# Output of a DFT surrogate for possibly hypothetical materials

When tetragonal K<sub>6</sub>SrBi(0 0 1) surface in P4/nmm, #129 is calculated with ML-RPBE, the RPBE adsorption energy of H is -0.03 eV. When amorphous Si51Sr49 oxynitride with 58% N is calculated with ML-r2SCAN+rVV10 (remark: a learned potential made the glass), the formation energy is -2.05 eV/atom.